Li2Mg2W2O9 in #221 by ML-DFT-HSE06 => estimated band gap 4.60 eV
Sc4CoSnSb2 in #166 by ML-DFT-HSE06 => estimated band gap 0.00 eV
K2PbSi3O9 in #176 by ML-PBE0 => estimated band gap 5.22 eV
In5Ga5P6S6 in #8 by ML-HSE06+D3 => estimated band gap 2.04 eV
SrCuTiSe3 in #63 by ML-DFT-HSE06 => estimated band gap 1.35 eV
La2AgGaS5 in #36 by ML-DFT-HSE06 => estimated band gap 2.03 eV
Li2Se2O5 in P21/m by ML-DFT-HSE06 => estimated band gap 4.99 eV
HgAuSeF in #11 by ML-DFT-HSE06 => estimated band gap 1.77 eV
Ti2Mn5As3Se5 in #14 by ML-DFT-HSE06 => estimated band gap 0.00 eV
Li4Cu6Cd2As4S13 in I-42m by ML-DFT-HSE06 => estimated band gap 2.04 eV
AlF3 in P41212 by an ML model of an optimally tuned hybrid with spin-orbit coupling => estimated band gap 11.26 eV
TiTa2O7 in #14 by ML-DFT-HSE06 => estimated band gap 3.98 eV